Values estimated by a neural network for possibly hypothetical materials

## crystalline HfTiC2/amorphous SiO2 interface
ML-r2SCAN results
remark: a learned potential made the glass; this method failed a lab check
effective work function: 4.5 eV